Estimates for ideal, clean interfaces

| compound | theory | remark | result |
|---|---|---|---|
| F-43m SiC(110) with a Fm-3m NaI(100) overlayer | ML-r²SCAN+rVV10 | - | ideal work of separation (W_sep) 0.64 J m-2 |
| P-6m2 MoC(11-20) with a P6_3/mmc Hf(10-10) overlayer | ML-r²SCAN+rVV10 | - | ideal work of separation (W_sep) 5.7 J m-2 |
| I4_1/amd Sn(110) with a Pm-3m TiIr3(111) overlayer | ML-r²SCAN+rVV10 | - | ideal work of separation (W_sep) 3.09 J m-2 |
| P-3m1 PtSe2(0001) on Fm-3m Na2Se(110) | ML-r²SCAN+rVV10 | this method failed a lab check: work of separation | ideal work of separation (W_sep) 0.35 J m-2 |
| SnO2(100)/Ru(0001) interface | ML-r²SCAN+rVV10 | this method failed a lab check: a work of adhesion's change between two substrates | separation work 2 J m-2 |
| Fm-3m CaO(100) with a P2_1/m TaSe3(10-2) overlayer | ML-r²SCAN+rVV10 | this method failed a lab check: work of separation | ideal work of separation (W_sep) 0.4 J m-2 |
| F-43m CdTe(110) with a Pm-3m LiTl(100) overlayer | ML-r²SCAN+rVV10 | this method failed a lab check: work of separation | ideal work of separation (W_sep) 0.91 J m-2 |
| Pnma BiCuS2(001) with a Fd-3m Ge(110) overlayer | ML-r²SCAN+rVV10 | - | ideal work of separation (W_sep) 0.71 J m-2 |
| P6/mmm ZrB2(10-11) on Pm-3m Na3OCl(100) | ML-r²SCAN+rVV10 | this method failed a lab check: work of separation | ideal work of separation (W_sep) 1.5 J m-2 |
| Pm-3m RuAl(100) with a Fm-3m Rh(111) overlayer | ML-r²SCAN+rVV10 | - | ideal work of separation (W_sep) 4.96 J m-2 |
| Fm-3m Xe(110) on Fm-3m BaF2(110) | ML-r²SCAN+rVV10 | - | ideal work of separation (W_sep) 0.16 J m-2 |
| MoB2(01−12)/La(111) interface | ML-r²SCAN+rVV10 | this method has passed no lab check, and failed one on pairs that react | separation work 3.23 J m-2 |
| Cmmm BiTi8O7(010) on P63/mcm Sc5Ge3(10-10) | ML-r²SCAN+rVV10 | - | ideal work of separation (W_sep) 2.36 J m-2 |
| I23 Bi12SiO20(100) with an Ia-3 In2O3(100) overlayer | ML-r²SCAN+rVV10 | - | ideal work of separation (W_sep) 1.41 J m-2 |
| I4_1/amd YSi2(001) with an I4/mcm W2B(001) overlayer | ML-r²SCAN+rVV10 | - | ideal work of separation (W_sep) 5.57 J m-2 |
| Pnma SrZnO2(100) with a P6_3/mmc PtSn(10-11) overlayer | ML-r²SCAN+rVV10 | this method failed a lab check: work of separation | ideal work of separation (W_sep) 1.09 J m-2 |